ML-DFT-r2SCAN gives La4CoBi4Pt3 in F-43m a minimum unscreened plasma energy over polarizations of 1.27 eV.
ML-DFT-r2SCAN gives La3NiS2Sb3 in P-62m a minimum unscreened plasma energy over polarizations of 1.10 eV.
ML-DFT-r2SCAN predicts that La4Pd3Sn in Pmm2, No. 25 has a minimum unscreened plasma energy over polarizations of 1.88 eV.
ML-DFT-r2SCAN predicts that Sc4Ti4Zn3Cu3Ru5 in P4/mmm has a minimum unscreened plasma energy over polarizations of 2.53 eV.